Estimates from a network trained on simulations for possibly hypothetical materials (not simulated directly).

Compound & Functional & Remark & Effective work function [eV] \\
\hline
NiTi/HfO$_2$ interface & ML-DFT (r2SCAN) & a learned potential made the glass; this method failed a lab check & 3.7 \\